Surrogate-model predictions

Fm-3m GdSb(100) on Pnma ThS2(100)
functional: estimated r²SCAN+rVV10
remark: this method failed a lab check: work of separation
work of separation: 1.26 J/m²

Pm-3m ThTe(111) on Fd-3m MgAl2O4(111)
functional: estimated r²SCAN+rVV10
remark: this method failed a lab check: work of separation
work of separation: 3.32 J/m²